Crystal; Symmetry; Theory; ω_max [cm^-1]
V2Pd3; I4/mmm, no. 139; ML-DFT (r2SCAN); 269
Ca2La3Th2W3N13; P-1, no. 2; ML-DFT (r2SCAN); 945
La2AgNpO7; Imma; ML-DFT (r2SCAN); 715
Be8Cd7HgSe16; R-3c, no. 167; ML-r2SCAN+rVV10; 559
Ba3Ag2S4; C2/m, no. 12; ML-r2SCAN+rVV10; 275
Zr2AlSi2; Immm, no. 71; ML-DFT (r2SCAN); 434
Al2TiO5; Pnma; ML-DFT (r2SCAN); 991
CsHg2I5; P21/m, no. 11; ML-r2SCAN+rVV10; 198
Ca2LaSbO6; R-3, no. 148; ML-DFT (r2SCAN); 707
Na(NH3)B3H8; Cc, no. 9; ML-r2SCAN+rVV10; 3208
Ba2HgIn2O6; I4/mmm, no. 139; ML-DFT (r2SCAN); 717
VAs (vanadium monoarsenide); P213, no. 198; ML-DFT (r2SCAN); 320
C8H8Br2O4Zn; Ccce; ML-r2SCAN+rVV10; 3485
SrSnF6; R-3, no. 148; ML-DFT (r2SCAN); 616
BaAl2Si2O8; P-3c1; ML-DFT (r2SCAN); 1155
C3H3N3O2; P21/c, no. 14; ML-r2SCAN+rVV10; 3421
La2Hf2O7 (LHO); Cmc21, no. 36; ML-DFT (r2SCAN); 774
Tl2GaS3; Cc; ML-DFT (r2SCAN); 368
BaSr2ZnGe2O8; P-3m1, no. 164; ML-DFT (r2SCAN); 875
Rb2Na4Cd3As4; Pc; ML-r2SCAN+rVV10; 221
Rb2CuF6; Fm-3m, no. 225; ML-r2SCAN+U; 610
Zn2Pd3O8; C2/m, no. 12; ML-DFT (r2SCAN); 683
C2H10CdCl4As2; P4/mmm, no. 123; ML-r2SCAN+rVV10; 3247
Nd4Ta3NbO16; P4/mmm; ML-DFT (r2SCAN); 871